Ca59Mg34Pt7 amorphous alloy was studied in ML-r²SCAN (remark: a learned potential made the glass), where its mass per unit volume equals 2.31 g/cm^3. Fe75P21Cr4 amorphous alloy was studied in ML-r²SCAN (remark: a learned potential made the glass), where its mass per unit volume equals 7.06 g/cm^3. amorphous Zn39Sn30Ti20Ga11 oxide was studied in ML-r²SCAN+rVV10 (remark: a learned potential made the glass), where its mass per unit volume equals 5.65 g/cm^3. Within ML-r²SCAN+rVV10, amorphous Si66Co34 oxynitride with 57% N (remark: a learned potential made the glass) is found to have a mass per unit volume of 3.51 g/cm^3. Within ML-r²SCAN+rVV10, amorphous 49.1HfO2-19.8In2O3-31.1ZrO2 (mol%) (remark: a learned potential made the glass) is found to have a mass per unit volume of 7.57 g/cm^3. amorphous Sr50Hf50 oxide was studied in ML-r²SCAN+rVV10 (remark: a learned potential made the glass), where its mass per unit volume equals 6.74 g/cm^3. Within ML-r²SCAN+rVV10, a-Al0.44Si0.29Hf0.18Zr0.09O0.712N0.712 (remark: a learned potential made the glass) is found to have a mass per unit volume of 4.78 g/cm^3. amorphous Fe36Nb34Hf24Sc6 oxide was studied in ML-r²SCAN+rVV10 (remark: a learned potential made the glass), where its mass per unit volume equals 5.94 g/cm^3. amorphous 68SiO2-32TiO2 (mol%) was studied in ML-r²SCAN+rVV10 (remark: a learned potential made the glass), where its mass per unit volume equals 2.56 g/cm^3. a-Al30Te70 was studied in ML-r²SCAN+rVV10 (remark: a learned potential made the glass), where its mass per unit volume equals 4.87 g/cm^3. amorphous Al58La42 oxide was studied in ML-r²SCAN+rVV10 (remark: a learned potential made the glass), where its mass per unit volume equals 4.71 g/cm^3. Within ML-r²SCAN+rVV10, amorphous 83.5Ga2O3-16.5SiO2 (mol%) (remark: a learned potential made the glass) is found to have a mass per unit volume of 4.92 g/cm^3. Within ML-r²SCAN+rVV10, amorphous Hf77La23 oxynitride with 41% N (remark: a learned potential made the glass) is found to have a mass per unit volume of 8.94 g/cm^3. a-As22S61Se17 was studied in ML-r²SCAN+rVV10 (remark: a learned potential made the glass), where its mass per unit volume equals 2.98 g/cm^3. Within ML-r²SCAN, Co75Si15B10 amorphous alloy (remark: a learned potential made the glass) is found to have a mass per unit volume of 7.93 g/cm^3. amorphous Al53Ba22C15Si10 oxide was studied in ML-r²SCAN+rVV10 (remark: a learned potential made the glass), where its mass per unit volume equals 3.56 g/cm^3. a-Al0.33Sr0.3Hf0.28Zr0.09O1.023N0.341 was studied in ML-r²SCAN+rVV10 (remark: a learned potential made the glass), where its mass per unit volume equals 5.63 g/cm^3. Within ML-r²SCAN, Co42B33Ta25 amorphous alloy (remark: a learned potential made the glass) is found to have a mass per unit volume of 11.46 g/cm^3. Within ML-r²SCAN+rVV10, a-Ga25Sb26As20Se29 (remark: a learned potential made the glass) is found to have a mass per unit volume of 5.29 g/cm^3. amorphous Si84K16 oxide was studied in ML-r²SCAN+rVV10 (remark: a learned potential made the glass), where its mass per unit volume equals 2.24 g/cm^3. amorphous Si75Ti25 oxynitride with 21% N was studied in ML-r²SCAN+rVV10 (remark: a learned potential made the glass), where its mass per unit volume equals 2.75 g/cm^3. amorphous 25Ga2O3-45.9HfO2-10.1In2O3-18.9MgO (mol%) was studied in ML-r²SCAN+rVV10 (remark: a learned potential made the glass), where its mass per unit volume equals 6.87 g/cm^3. a-Sc19Se46Te35 was studied in ML-r²SCAN+rVV10 (remark: a learned potential made the glass), where its mass per unit volume equals 4.88 g/cm^3. Within ML-r²SCAN+rVV10, amorphous 32.5Y2O3-17.5P2O5-33.3ZnO-16.7In2O3 (mol%) (remark: a learned potential made the glass) is found to have a mass per unit volume of 5.07 g/cm^3. Within ML-r²SCAN+rVV10, amorphous Zr96Al4 oxynitride with 93% N (remark: a learned potential made the glass) is found to have a mass per unit volume of 5.55 g/cm^3. amorphous Si94Ba6 oxynitride with 50% N was studied in ML-r²SCAN+rVV10 (remark: a learned potential made the glass), where its mass per unit volume equals 2.93 g/cm^3. Within ML-r²SCAN, amorphous Co44Fe27P21Ba8 (remark: a learned potential made the glass) is found to have a mass per unit volume of 6.87 g/cm^3. Within ML-r²SCAN+rVV10, amorphous Ag57Zn43 oxide (remark: a learned potential made the glass) is found to have a mass per unit volume of 6.76 g/cm^3. amorphous Si42Ge36Ti22 oxide was studied in ML-r²SCAN+rVV10 (remark: a learned potential made the glass), where its mass per unit volume equals 2.97 g/cm^3. amorphous 67TiO2-33SiO2 (mol%) was studied in ML-r²SCAN+rVV10 (remark: a learned potential made the glass), where its mass per unit volume equals 3.22 g/cm^3. Within ML-r²SCAN+rVV10, amorphous Mg30Y28Ba28B14 oxide (remark: a learned potential made the glass) is found to have a mass per unit volume of 4.55 g/cm^3. Within ML-r²SCAN+rVV10, amorphous 68.1Ta2O5-31.9SiO2 (mol%) (remark: a learned potential made the glass) is found to have a mass per unit volume of 6.49 g/cm^3.